A (01-2)-oriented surface of Na6MgAl4CrO12 (space group P1) (from the bulk band edges) was studied in ML-DFT-HSE06, where its VBM depth below vacuum equals 5.5 eV.